# Properties predicted by machine learning for possibly hypothetical materials

Calculations on a substitutional Sb impurity at the Se site (SbSe) in Zn₃BeSe₄ [I4̄2m] (in the growth that favours it most) with ML-r2SCAN with HSE06 band edges (remark: further charges may be stable) yield a defect formation energy at the valence band maximum (q = -1) of 2.7 eV.

Calculations on V on Ca's site in Ca3Ga2P4 [Pnnm] (in the growth that favours it most) with ML-r2SCAN+rVV10 with HSE06 band edges (remark: further charges may be stable) yield a defect formation energy at the valence band maximum (q = -1) of 2.8 eV.

Calculations on a Zn antisite on the Mo site (ZnMo) in ZnMoN₂ [P6₃/mmc] (in the growth that favours it most) with ML-r2SCAN with HSE06 band edges (remark: further charges may be stable) yield a defect formation energy at the valence band maximum (q = -1) of 4.0 eV.

Calculations on a substitutional Mg impurity at the Sc site (MgSc) in Bi₃ScO₆ [R3̄] (in the growth that favours it most) with ML-r2SCAN with HSE06 band edges (remark: further charges may be stable) yield a defect formation energy at the valence band maximum (q = -1) of 1.2 eV.

Calculations on interstitial H in NaC [P212121] (in the growth that favours it most) with ML-r2SCAN with HSE06 band edges (remark: further charges may be stable) yield a defect formation energy at the valence band maximum (q = -1) of 4.6 eV.

Calculations on a substitutional Bi impurity at the Se site (BiSe) in LaSe₂ [P2₁/c] (in the growth that favours it most) with ML-r2SCAN+rVV10 with HSE06 band edges (remark: further charges may be stable) yield a defect formation energy at the valence band maximum (q = -1) of 1.4 eV.

With ML-r2SCAN with HSE06 band edges, we obtain for the H interstitial (Hᵢ) in LaCO [C2/m] (in the growth that favours it most) (remark: further charges may be stable) a defect formation energy at the valence band maximum (q = -1) of 4.3 eV.

Calculations on Cu vacancy in BaCu2GeS4 [P3221] (in the growth that favours it most) with ML-r2SCAN with HSE06 band edges (remark: further charges may be stable) yield a defect formation energy at the valence band maximum (q = -1) of 1.1 eV.

With ML-r2SCAN+rVV10 with HSE06 band edges, we obtain for O vacancy in GeOS [P-6m2] (in the growth that favours it most) (remark: further charges may be stable) a defect formation energy at the valence band maximum (q = -1) of 3.6 eV.

Calculations on a Ge antisite on the Mg site (GeMg) in olivine-type Mg₂GeSe₄ (in the growth that favours it most) with ML-r2SCAN with HSE06 band edges (remark: further charges may be stable) yield a defect formation energy at the valence band maximum (q = -1) of 2.9 eV.

With ML-r2SCAN with HSE06 band edges, we obtain for the H interstitial (Hᵢ) in Ga₄SnO₇ [Pmn2₁] (in the growth that favours it most) (remark: further charges may be stable) a defect formation energy at the valence band maximum (q = -1) of 4.7 eV.

Calculations on As vacancy in ZnGa2GeAs4 [I-42m] (in the growth that favours it most) with ML-r2SCAN with HSE06 band edges (remark: further charges may be stable) yield a defect formation energy at the valence band maximum (q = -1) of 2.9 eV.

Calculations on a substitutional C impurity at the O site (CO) in Rb₂Bi₄O₁₁ [C2/m] (in the growth that favours it most) with ML-r2SCAN with HSE06 band edges (remark: further charges may be stable) yield a defect formation energy at the valence band maximum (q = -1) of 8.3 eV.

With ML-r2SCAN with HSE06 band edges, we obtain for O on P's site in Ga7AlP8 [F-43m] (in the growth that favours it most) (remark: further charges may be stable) a defect formation energy at the valence band maximum (q = -1) of 5.0 eV.

With ML-r2SCAN+rVV10 with HSE06 band edges, we obtain for interstitial H in HfSe2 [P-3m1] (in the growth that favours it most) (remark: further charges may be stable) a defect formation energy at the valence band maximum (q = -1) of 2.6 eV.

Calculations on a native Sc interstitial (Scᵢ) in ScTaO₄ [C2/m] (in the growth that favours it most) with ML-r2SCAN with HSE06 band edges (remark: further charges may be stable) yield a defect formation energy at the valence band maximum (q = -1) of 9.4 eV.

With ML-r2SCAN with HSE06 band edges, we obtain for a substitutional Sn impurity at the Si site (SnSi) in Mg₂Si₂As₃P [C2] (in the growth that favours it most) (remark: further charges may be stable) a defect formation energy at the valence band maximum (q = -1) of 2.9 eV.

Calculations on interstitial H in In2GaF5 [C2/c] (in the growth that favours it most) with ML-r2SCAN+rVV10 with HSE06 band edges (remark: further charges may be stable) yield a defect formation energy at the valence band maximum (q = -1) of 3.1 eV.

With ML-r2SCAN+rVV10 with HSE06 band edges, we obtain for Se on Te's site in Te [P3121] (in the growth that favours it most) (remark: further charges may be stable) a defect formation energy at the valence band maximum (q = -1) of 1.1 eV.

With ML-r2SCAN+rVV10 with HSE06 band edges, we obtain for a substitutional F impurity at the Se site (FSe) in Cd₄TeSeS₂ [I4̄2m] (in the growth that favours it most) (remark: further charges may be stable) a defect formation energy at the valence band maximum (q = -1) of 2.9 eV.

Calculations on a substitutional La impurity at the Hg site (LaHg) in ordered Hg₀.₅Zn₀.₅S [Pmn2₁] (in the growth that favours it most) with ML-r2SCAN with HSE06 band edges (remark: further charges may be stable) yield a defect formation energy at the valence band maximum (q = -1) of 3.6 eV.

Calculations on the H interstitial (Hᵢ) in Tb₃ONSe₂ [C2/m] (in the growth that favours it most) with ML-r2SCAN with HSE06 band edges (remark: further charges may be stable) yield a defect formation energy at the valence band maximum (q = -1) of 3.2 eV.

With ML-r2SCAN+rVV10 with HSE06 band edges, we obtain for a native F interstitial (Fᵢ) in PbSn₂F₆ [P1̄] (in the growth that favours it most) (remark: further charges may be stable) a defect formation energy at the valence band maximum (q = -1) of 2.4 eV.

With ML-r2SCAN with HSE06 band edges, we obtain for In on Cd's site in AgCuCdSiS4 [I-4] (in the growth that favours it most) (remark: further charges may be stable) a defect formation energy at the valence band maximum (q = -1) of 3.0 eV.

With ML-r2SCAN with HSE06 band edges, we obtain for F on S's site in BeS [F-43m] (in the growth that favours it most) (remark: further charges may be stable) a defect formation energy at the valence band maximum (q = -1) of 6.8 eV.

Calculations on a native Co interstitial (Coᵢ) in CoF₃ [R3̄c] (in the growth that favours it most) with ML-r2SCAN with HSE06 band edges (remark: further charges may be stable) yield a defect formation energy at the valence band maximum (q = -1) of 7.4 eV.

With ML-r2SCAN with HSE06 band edges, we obtain for a substitutional Nb impurity at the Zr site (NbZr) in CaZr₂TeO₈ [Cmmm] (in the growth that favours it most) (remark: further charges may be stable) a defect formation energy at the valence band maximum (q = -1) of 5.0 eV.

Calculations on a substitutional Ni impurity at the Zn site (NiZn) in Cu₂ZnSiSe₂S₂ [C2] (in the growth that favours it most) with ML-r2SCAN with HSE06 band edges (remark: further charges may be stable) yield a defect formation energy at the valence band maximum (q = -1) of 1.7 eV.

With ML-r2SCAN with HSE06 band edges, we obtain for S vacancy in AgMnS [Pnma] (in the growth that favours it most) (remark: further charges may be stable) a defect formation energy at the valence band maximum (q = -1) of 3.1 eV.

Calculations on a substitutional Ir impurity at the Ga site (IrGa) in Cu₂GaAlSe₄ [I4̄2m] (in the growth that favours it most) with ML-r2SCAN with HSE06 band edges (remark: further charges may be stable) yield a defect formation energy at the valence band maximum (q = -1) of 2.5 eV.

With ML-r2SCAN with HSE06 band edges, we obtain for Mo vacancy in Y2MoO6 [P42/mnm] (in the growth that favours it most) (remark: further charges may be stable) a defect formation energy at the valence band maximum (q = -1) of 9.8 eV.

Calculations on interstitial H in Na3SbO3 [I-43m] (in the growth that favours it most) with ML-r2SCAN with HSE06 band edges (remark: further charges may be stable) yield a defect formation energy at the valence band maximum (q = -1) of 4.4 eV.